Machine-learning estimates, not calculations

crystal & space group & system & theory & remark & distance of the +1/0 level below the conduction band [eV] \\
\hline
HfO2 & Pca21 & Lu on Hf's site next to W on Hf's site & ML-predicted HSE06 & shallow levels aren't counted & 2.91 \\